Na2Sc2Hg3 (space group I4/mmm) was studied in ML-r2SCAN+rVV10, where its shear modulus equals 14.3 GPa.
CuZnSiS3 (space group I-42d) was studied in ML-r2SCAN+rVV10, where its shear modulus equals 33.4 GPa.
LaGaAl (space group P6/mmm) was studied in ML-r²SCAN, where its shear modulus equals 55 GPa.
MgNbSn3GeMo3O18 (space group P-421m) was studied in ML-r²SCAN, where its shear modulus equals 108 GPa.
MgZn2H6 (space group C2/c) was studied in ML-r²SCAN, where its shear modulus equals 16.5 GPa.
Nb2PdS5 (space group C2/m) was studied in ML-r²SCAN, where its shear modulus equals 22.3 GPa.
Nd3Zr5Zn2GaIr3 (space group P3m1) was studied in ML-r²SCAN, where its shear modulus equals 36.2 GPa.
Within ML-r²SCAN, Ac3Nb2GeS3 (space group I4/mmm) is found to have a shear modulus of 43.5 GPa.
ordered Ba0.125Sr0.875MgPt (space group Pnma) was studied in ML-LDA, where its shear modulus equals 24.5 GPa.
Within ML-r2SCAN+U, Ca2LaMoO6 (space group P-1) is found to have a shear modulus of 55 GPa.
Within ML-r2SCAN+rVV10, Be2InSbN4 (space group I-42m) is found to have a shear modulus of 94 GPa.
Within ML-r²SCAN, LaScBiSbO6 (space group R-3) is found to have a shear modulus of 35.2 GPa.